Approximate values from a learned model (not first-principles results)

Calculations on O4SnTi2 (space group P2_1) (T = 300 K) with ML-DFT-r2SCAN yield a phonon frequency at which cumulative κ_lat reaches 90% of the total of 226 1/cm. Calculations on Ag2ZnGeTe4 (space group I-4) (at 300 K) with ML-r2SCAN+rVV10 yield a phonon frequency at which cumulative κ_lat reaches 90% of the total of 68.0 1/cm. Calculations on As2Cs2Ga2O7 (space group Imm2) (T = 300 K) with ML-DFT-r2SCAN yield a phonon frequency at which cumulative κ_lat reaches 90% of the total of 205 1/cm. Calculations on ordered AgIn0.5Al0.5Se2 (space group C2/m) (T = 300 K) with ML-r2SCAN+rVV10 yield a phonon frequency at which cumulative κ_lat reaches 90% of the total of 131 1/cm.